Machine-learning estimates, not calculations

We ran ML-estimated r2SCAN+rVV10 on cubic CdS(110) grown on tetragonal MgH₂(101) and found that its work per unit area to separate the interface into two free surfaces is 0.72 J m⁻².

We ran ML-estimated r2SCAN+rVV10 on Be(0001) on ZnTiO3(0001) (ilmenite structure) (remark: this method failed a lab check: a work of adhesion's change between two substrates) and found that its reversible work per unit area to separate the interface into two free surfaces is 1.06 J m⁻².

When B2 TiRe(111) grown on rhombohedral RbTmO₂(101̄4) is calculated with ML-estimated r2SCAN+rVV10 (remark: this method failed a lab check: work of separation), the work per unit area to separate the interface into two free surfaces is 1.68 J m⁻².

When hexagonal Hf₃Al₃C₅(0001) grown on tetragonal Na₂HgO₂(001) is calculated with ML-estimated r2SCAN+rVV10 (remark: this method failed a lab check: work of separation), the work per unit area to separate the interface into two free surfaces is 2.81 J m⁻².

When B₂₇-TiB(210) grown on hexagonal TaB₂(101̄1) is calculated with ML-estimated r2SCAN+rVV10, the work per unit area to separate the interface into two free surfaces is 3.74 J m⁻².

We ran ML-estimated r2SCAN+rVV10 on the NbO(110) (niobium monoxide structure)/NiAl(110) interface (remark: this method has passed no lab check, and failed one on pairs that react) and found that its reversible work per unit area to separate the interface into two free surfaces is 2.75 J m⁻².

When hexagonal Dy(0001) grown on rhombohedral Sb(0001) is calculated with ML-estimated r2SCAN+rVV10, the work per unit area to separate the interface into two free surfaces is 1.52 J m⁻².

We ran ML-estimated r2SCAN+rVV10 on zircon-type CaCrO₄(101) grown on rhombohedral Ga₂O₃(101̄1) and found that its work per unit area to separate the interface into two free surfaces is 0.84 J m⁻².

We ran ML-estimated r2SCAN+rVV10 on zircon-type ZrSiO₄(100) grown on rhombohedral Ba₂NF(0001) and found that its work per unit area to separate the interface into two free surfaces is 1.15 J m⁻².

When tetragonal MnPd(001) grown on bcc Cr(100) is calculated with ML-estimated r2SCAN+rVV10, the work per unit area to separate the interface into two free surfaces is 4.43 J m⁻².

When cubic Cs₂PtCl₆(110) grown on trigonal Mg₃Nb₆O₁₁(112̄0) is calculated with ML-estimated r2SCAN+rVV10, the work per unit area to separate the interface into two free surfaces is 1.51 J m⁻².

We ran ML-estimated r2SCAN+rVV10 on P-31m Ta2N(10-10) on Pm-3m TbMg(100) and found that its work per unit area to separate the interface into two free surfaces is 3.23 J m⁻².

When Pt3Sn(111) on LiF(110) (rock salt structure) is calculated with ML-estimated r2SCAN+rVV10 (remark: this method failed a lab check: a work of adhesion's change between two substrates), the reversible work per unit area to separate the interface into two free surfaces is 0.59 J m⁻².

When hexagonal Tm(101̄0) grown on orthorhombic Pd₂B(101) is calculated with ML-estimated r2SCAN+rVV10, the work per unit area to separate the interface into two free surfaces is 3.78 J m⁻².

When rutile RuO₂(110) grown on orthorhombic In₄Te₃(010) is calculated with ML-estimated r2SCAN+rVV10 (remark: this method failed a lab check: work of separation), the work per unit area to separate the interface into two free surfaces is 0.65 J m⁻².

We ran ML-estimated r2SCAN+rVV10 on cubic RuAl(111) grown on cubic Nb₃Pt(100) and found that its work per unit area to separate the interface into two free surfaces is 5.48 J m⁻².

We ran ML-estimated r2SCAN+rVV10 on P63/mmc Cd(0001) on Pm-3n W(111) and found that its work per unit area to separate the interface into two free surfaces is 2.94 J m⁻².

When C40 NbGe₂(0001) grown on rhombohedral TlBiS₂(0001) is calculated with ML-estimated r2SCAN+rVV10 (remark: this method failed a lab check: work of separation), the work per unit area to separate the interface into two free surfaces is 0.65 J m⁻².

When cubic NiAl(110) grown on tetragonal AgGaSe₂(110) is calculated with ML-estimated r2SCAN+rVV10 (remark: this method failed a lab check: work of separation), the work per unit area to separate the interface into two free surfaces is 1.2 J m⁻².

We ran ML-estimated r2SCAN+rVV10 on NaCl-type LiH(100) grown on rhombohedral InSe(0001) and found that its work per unit area to separate the interface into two free surfaces is 0.28 J m⁻².

When tetragonal TaMoN(001) grown on cubic PbTe(100) is calculated with ML-estimated r2SCAN+rVV10 (remark: this method failed a lab check: work of separation), the work per unit area to separate the interface into two free surfaces is 0.89 J m⁻².

We ran ML-estimated r2SCAN+rVV10 on R-3m CuCrO2(1-102) on P-4m2 InGaSb2(100) [zincblende (110)] and found that its work per unit area to separate the interface into two free surfaces is 0.6 J m⁻².

We ran ML-estimated r2SCAN+rVV10 on orthorhombic Ca₃GeO(110) grown on rhombohedral MgPSe₃(0001) and found that its work per unit area to separate the interface into two free surfaces is 0.95 J m⁻².

We ran ML-estimated r2SCAN+rVV10 on orthorhombic PtSi(101) grown on cubic ZnSe(111)A (remark: this method failed a lab check: work of separation) and found that its work per unit area to separate the interface into two free surfaces is 0.96 J m⁻².